Neural-network predictions for known or invented materials

When CaAg2HfO4 in Pbcm is calculated with ML-HSE06, the estimated band gap is 3.40 eV.

When MgCr3Te6 in P6_3mc is calculated with ML-HSE06, the estimated band gap is 0.00 eV.